Approximate values from a learned model for materials that may not exist (not first-principles results)

Ag6AsOs5 (Cmmm); ML-r2SCAN; density of states at the Fermi level with spin-orbit coupling 0.53 per eV per atom
ZnH20C19N4O6 (Pmma); ML-r2SCAN+rVV10; vt 2.2 km s⁻¹
Au5Cu3Nb2Pb5Rh2Ti3 (F-43m); ML-r2SCAN; C11 163 GPa
HfMg2O6Pt (P21/c); ML-r2SCAN; E_coh per atom 5.7 eV per atom
Bi3O6Sc (R-3), N_O defect; ML-r2SCAN, against HSE06's band edges; energy separation between the deepest defect level and the nearest band edge 1.1 eV
FeGa12Ni7Pu8 (C2/m); ML-r2SCAN; CIELAB lightness L* 79
La5Co2ReSb2Pd2N2 (C2/c); ML-r2SCAN; ρ0λ product 53 ×10⁻¹⁶ Ω m²
RhY (Cmcm); ML-r2SCAN; imaginary part of the interband dielectric function at 1 eV 43
BaCaS2 (P21), at a temperature of 300 K; ML-r2SCAN+rVV10; lattice thermal conductivity including grain-boundary scattering (100 nm grains) 1.6 W/m-K
C8H7BaPO5 (P-1); ML-r2SCAN+rVV10; estimated dE_g^dir/d ln V 1.4 eV
Ag2K2PuS2Te2 (C2/m); ML-r2SCAN+rVV10; density-of-states mass md* for holes 1.8 m₀
HfNbYZn2 (Amm2); ML-r2SCAN; C11 150 GPa
As4Ni3O16Y3 (P21/c); ML-r2SCAN; slope of ln(magnetic moment) vs. ln(volume) 0.0
IrRu7TcZr (P-62m); ML-r2SCAN; Re εr at 633 nm wavelength -8
BiGaSe3 (Pnma); ML-r2SCAN+rVV10; electron effective mass me* along the c direction 0.8 m₀
AsInRu (F-43m); ML-r2SCAN; E 72 GPa
HfRb2S2Se (Cmcm); ML-r2SCAN+rVV10 shifted to the HSE06 gap; 589 nm birefringence 0.21
NPd2Y6 (P21/c); ML-HSE06; average volume per atom 24 Å³/atom
Na2AgSnTe6 (I4/mcm); ML-r2SCAN+rVV10; imaginary part of the interband dielectric function at 1.25 eV 15
Cs2H2Pd (R-3m); ML-r2SCAN+rVV10; average volume per atom 29 Å³/atom
AsGa2P (P-4m2), Fe_Ga defect, optimal growth conditions for forming the defect; ML-r2SCAN with HSE06 band edges (remark: further charges may be stable); E_form at the VBM (q = 0) 1.2 eV
P4/mmm MnPt(101) on top of Fm-3m CoSi2(111); ML-r2SCAN+rVV10; work function of MnPt minus that of CoSi2 -0.3 eV
Cu5Sc6Zn (Cmmm); ML-r2SCAN; width of the hyperbolic frequency range 0.00 eV
LaRu5Zr4 (P42mc); ML-r2SCAN; imaginary part of the interband dielectric function at 1.25 eV 31